Rough figures, taken from calculations and perturbed at random.

Density functional theory with approximate r2SCAN meta-GGA puts the energy for As-site substitution in the In$_{0.5}$Ga$_{0.5}$As interior with respect to the main interfacial site for a substitutional S impurity (As or P site) at the In$_{0.5}$Ga$_{0.5}$As/InP(001) interface (1.43 × 10¹⁴ atoms per square centimeter) at about 0.05 eV.
Approximate r2SCAN meta-GGA | migration of the Hf$_{Sc}$–V$_{Sc}$ pair in bixbyite scandium(III) oxide (Ia$\bar{3}$, No. 206, charge state -2) | three-dimensional migration energy | 3.6 eV
System: the Mn-Al pair (Mn$_{Ga}$–Al$_{Ga}$) in wurtzite gallium(III) nitride (P6$_3$mc, No. 186); functional: approximate HSE06 hybrid DFT; binding energy of the complex (> 0 is attractive) for (Al$_{Ga}$–Mn$_{Ga}$) (q = -1) formed from Al$_{Ga}$ (q = 0) + Mn$_{Ga}$ (q = -1): about -0.1 eV.
According to approximate HSE06 hybrid DFT, the charge-state transition level (0/-1) referenced to the VBM for the C-P pair (C$_{i}$–P$_{Si}$) in 4H-carborundum equals 2.27 eV.
The table lists the approximate HSE06 hybrid DFT charge-state transition level (+1/0) under the CBM for the Ti-Mg pair (Ti$_{Hf}$–Mg$_{Hf}$) in hafnium zirconate (HfZrO$_4$) (Pc, No. 7, ordered alloy) (remark: the host may rearrange around Mg_Hf–Ti_Hf(+1)) as about 4.83 eV.
We report the approximate HSE06 hybrid DFT E$_{mig}$ along [1 $\bar{1}$ 0] for migration of the Ga$_{Ge}$–V$_{Ge}$ pair in rutile germanium oxide (P4$_2$/mnm, No. 136, charge state -5) (remark: The guest and the vacancy have formal charges of one sign, so they may repel, and be kept together only by the definition) as 2.60 eV.
The entry for Sn interstitial migration in α-quartz silicon dioxide (P3$_2$21, No. 154, charge state +2) (remark: The lowest form's or the saddle's largest moves, in the smaller cell and then in HSE06, add up to over 0.8 Å, so HSE06's value is less sure) records the approximate r2SCAN meta-GGA upper limit on E$_{mig}$ for 3D diffusion as about 1.6 eV.
Question: For the vacancy-Li pair (V$_{Zn}$–Li$_{Zn}$) in indium gallium zinc oxide (InGaZnO$_4$) (P2/m, No. 10, ordered alloy) (remark: the host may rearrange around Li_Zn–v_Zn(0)), what is the metastable charge-state transition level (0/-1) under the CBM in approximate HSE06 hybrid DFT? Answer: about 0.5 eV.
With approximate r2SCAN+rVV10 with HSE06 band edges, the band offset VBM(SrIn$_2$P$_2$) − VBM(GeTe) for P63/mmc SrIn2P2(10-10) on Fm-3m GeTe(110) is about 0.80 eV.
Checked the approximate HSE06 hybrid DFT three-dimensional migration energy for P interstitial migration in fluorite-type calcium difluoride (Fm$\bar{3}$m, No. 225, charge state +5) (remark: 7 of the search's elastic bands or relaxations gave no result, which could hide a lower path; In r2SCAN a form with the displaced host atom further from the guest, or the host further rearranged, lies up to 0.1 eV below the lowest compact form; In r2SCAN the search met a form with two or more host atoms on other elements' sites, 2.6 eV under the path's top) and got about 3.02 eV.
If you need the n-type SBH for rhombohedral MgPSe$_3$(0001) covered by hexagonal TaSi$_2$(0001) (remark: this method failed a lab check: a barrier's change between two metals on one substrate), approximate r2SCAN+rVV10 with HSE06 band edges gives about 0.7 eV.
Our approximate r2SCAN meta-GGA estimate of the three-dimensional migration energy for migration of the Ca$_{Zn}$–V$_{Zn}$ pair in zinc blende ZnS (F$\bar{4}$3m, No. 216, charge state -2) (remark: The r2SCAN search in 216 sites also met a path whose top is at only about 1.3 eV) is about 1.43 eV.
